## BaOF [C2/m], O-site vacancy (VO)
ML-DD-RSH-CAM results
remark: further charges may be stable
transition level ε(1+/0) measured from the VBM: 2.4 eV

## AgInS2 [Pba2], In on Ag's site
ML-HSE06 results
remark: further charges may be stable
transition level ε(1+/0) measured from the VBM: 1.4 eV

## Cd4BeTe5 [I-4], In on Cd's site
ML-r2SCAN+rVV10 with HSE06 band edges results
remark: further charges may be stable
transition level ε(1+/0) measured from the VBM: 1.8 eV

## Fe2MnSnTe4 [I-42m], Mn on the Fe site (MnFe)
ML-r2SCAN+rVV10 with HSE06 band edges results
remark: further charges may be stable
transition level ε(1+/0) measured from the VBM: 0.4 eV

## Cu2InAlTe4 [I-42m], substitutional Fe on the Cu site (FeCu)
ML-r2SCAN+rVV10 with HSE06 band edges results
remark: further charges may be stable
transition level ε(1+/0) measured from the VBM: 0.7 eV

## Ba2Ge [Pnma], substitutional Y on the Ba site (YBa)
ML-r2SCAN with HSE06 band edges results
remark: further charges may be stable
transition level ε(1+/0) measured from the VBM: 0.3 eV

## LuNbO4 [I41/a], O-site vacancy (VO)
ML-r2SCAN with HSE06 band edges results
remark: further charges may be stable
transition level ε(1+/0) measured from the VBM: 4.0 eV

## Sr2Zn2O2SeS [P3m1], substitutional N on the O site (NO)
ML-HSE06 results
remark: further charges may be stable
transition level ε(1+/0) measured from the VBM: 0.3 eV

## Zr3Au3Bi4 [I-43d], Bi self-interstitial (Bi_i)
ML-HSE06 results
remark: further charges may be stable
transition level ε(1+/0) measured from the VBM: 0.9 eV

## Sc2Ag2SeS3 [P21], Ag on the Sc site (AgSc)
ML-HSE06 results
remark: further charges may be stable
transition level ε(1+/0) measured from the VBM: 0.0 eV

## Zn2GeSnAs4 [I-4], P on Sn's site
ML-DD-RSH-CAM results
remark: further charges may be stable
transition level ε(1+/0) measured from the VBM: 1.0 eV

## NaZnPO4 [P21/c], In on Zn's site
ML-DD-RSH-CAM results
remark: further charges may be stable
transition level ε(1+/0) measured from the VBM: 6.7 eV

## SiSe2 [Ibam], substitutional As on the Si site (AsSi)
ML-r2SCAN+rVV10 with HSE06 band edges results
remark: further charges may be stable
transition level ε(1+/0) measured from the VBM: 0.9 eV

## CdV2O6 [C2/m], H at an interstitial site (H_i)
ML-r2SCAN with HSE06 band edges results
remark: further charges may be stable
transition level ε(1+/0) measured from the VBM: 2.4 eV

## Mg2(BO3)F [Pnma], substitutional Si on the B site (SiB)
ML-r2SCAN with HSE06 band edges results
remark: further charges may be stable
transition level ε(1+/0) measured from the VBM: 3.4 eV

## InSb [P63mc], interstitial H
ML-HSE06 results
remark: further charges may be stable
transition level ε(1+/0) measured from the VBM: 0.4 eV

## Sr2CoNbO6 [Fm-3m], interstitial Nb
ML-r2SCAN with HSE06 band edges results
remark: further charges may be stable
transition level ε(1+/0) measured from the VBM: 3.1 eV

## Li2SiN2 [I4/mmm], N-site vacancy (VN)
ML-r2SCAN with HSE06 band edges results
remark: further charges may be stable
transition level ε(1+/0) measured from the VBM: 3.5 eV

## Cu3PSe4 [I-42m], substitutional Cr on the Cu site (CrCu)
ML-DD-RSH-CAM results
remark: further charges may be stable
transition level ε(1+/0) measured from the VBM: 0.9 eV

## LaOF [P4/nmm], substitutional Mn on the La site (MnLa)
ML-r2SCAN with HSE06 band edges results
remark: further charges may be stable
transition level ε(1+/0) measured from the VBM: 2.0 eV

## WMoS4 [Amm2], Gd on W's site
ML-r2SCAN+rVV10 with HSE06 band edges results
remark: further charges may be stable; 4f levels left out
transition level ε(1+/0) measured from the VBM: 0.0 eV

## AlSi3C3N [R3m], Al self-interstitial (Al_i)
ML-r2SCAN with HSE06 band edges results
remark: further charges may be stable
transition level ε(1+/0) measured from the VBM: 2.6 eV

## Cd5SeS4 [R3m], S on the Cd site (SCd)
ML-r2SCAN+rVV10 with HSE06 band edges results
remark: further charges may be stable
transition level ε(1+/0) measured from the VBM: 0.3 eV

## Ta2Te4O13 [Pc], Ta on the Te site (TaTe)
ML-r2SCAN with HSE06 band edges results
remark: further charges may be stable
transition level ε(1+/0) measured from the VBM: 3.4 eV